Estimates from a network trained on simulations for real and hypothetical materials (not simulated directly).

Calculations on chalcopyrite-type BeSiP2 with ML-DFT-r2SCAN yield a hole mass of 0.44 m_e.

Calculations on Cs2RbNa4Li2La3Cl18 (P21) with ML-r²SCAN+rVV10 yield a hole mass of 11.3 m_e.

With ML-DFT-r2SCAN, we obtain for Ti3HfCaRa2O11 (Cc) a hole mass of 2.75 m_e.

With ML-HSE06 with spin-orbit coupling where it matters, averaged at 300 K, over all directions, we obtain for Sn3CeO8 (Fm-3m) (carriers: both) a mean hole mass in HSE06 of 1.82 mₑ.